| Compound | Space group | System | Theory | Remark | Result |
|---|---|---|---|---|---|
| MnI2 bilayer | - | - | ML-r²SCAN+rVV10 | this method failed a lab check | reversible work of separation per unit interface area 0.20 J/m2 |
| CaZn3Ti4O12 | Im-3 | - | ML-r²SCAN+U | - | CBM effective mass 0.9 m_0 |
| Fm-3m MgO(100)/P42/mnm GeO2(100), lattice match 2 | - | - | ML-r²SCAN+rVV10 with HSE06 band edges | - | valence-band offset (MgO minus GeO2) 0.9 eV |
| LiCu2AsS4 | I-42m | (102) facet, from the bulk band edges | ML-r²SCAN | - | E_vac − E_VBM 5.5 eV |
| LaTaN3 | P21/c | - | ML-r²SCAN, quasi-harmonic to first order | - | mean linear thermal expansion coefficient at 300 K from r2SCAN 7 10⁻⁶/K |
| amorphous Zn57Fe26Sn17 oxide | - | - | ML-r²SCAN | a learned potential made the glass | static relative permittivity 14 |
| Ca2InGaB6Se7 | Cmc21 | - | ML-r²SCAN+rVV10 | - | estimated energy gap 1.1 eV |
| Ir(111) on Li2SiO3(100) (lithium metasilicate structure) | - | - | ML-r²SCAN+rVV10 with HSE06 band edges | - | barrier height Φ_Bn 4.3 eV |
| Os-doped Pt at 600 K | - | - | ML-r²SCAN | - | grain-boundary segregation free energy ΔG_seg 0.0 eV |
| a-Bi0.34Si0.04Te0.14S0.48 | - | - | ML-r²SCAN with HSE06's shift | a learned potential made the glass; this method failed a lab check | estimated Tauc gap energy E_T 1.4 eV |
| a-Si0.6Y0.28Sc0.06Al0.06O1.8 | - | - | ML-r²SCAN | a learned potential made the glass | ΔE_f -3.2 eV atom⁻¹ |
| Ga(010) coating on TiO2-terminated BaTiO3(001) | - | - | ML-r²SCAN+rVV10 | this method failed a lab check | interfacial cleavage energy 1.0 J/m2 |
| C2/m NbTe2(10-1) on Fm-3m CaF2(111), fit 2 | - | - | ML-r²SCAN+rVV10 | this method failed a lab check | work of separation (WoS) 0.2 J/m2 |
| ErPdPb | P-62m | - | ML-HSE | 4f levels left out | estimated energy gap 0.0 eV |
| amorphous In43Ga29Zn17Si11 oxide | - | - | ML-r²SCAN | a learned potential made the glass | static relative permittivity 13 |
| a-SiAlOxNy (Si:Al = 85:15, O:N = 57:43) | - | - | ML-r²SCAN+rVV10 | a learned potential made the glass | energy of formation -2.1 eV atom⁻¹ |